Machine-learning estimates, not calculations

estimated r2SCAN+rVV10 predicts that a film of platinum(111) on tantalum ditelluride (20-1) has a W_sep of 1.58 J/m².
estimated r2SCAN+rVV10 gives Pnnm CrB4(001) on Pm-3m TbMg(111) a W_sep of 3.33 J/m².
estimated r2SCAN+rVV10 gives the Y-terminated yttrium diboride (11−21) (aluminium diboride structure)–lanthanum(001) interface (remark: this method has passed no lab check, and failed one on pairs that react) a W_sep of 1.72 J/m².
estimated r2SCAN+rVV10 predicts that I-42d SiO2(001) on P42/nmc HfO2(001) has a W_sep of 2.91 J/m².